Machine-learning estimates for possibly hypothetical materials (not calculations):

Ca2YNi (Cmcm); ML-r2SCAN; formation energy from the elements -0.05 eV atom⁻¹
ZrMoRu (#74), (013) facet; ML-r2SCAN; surface formation energy 2.59 J/m²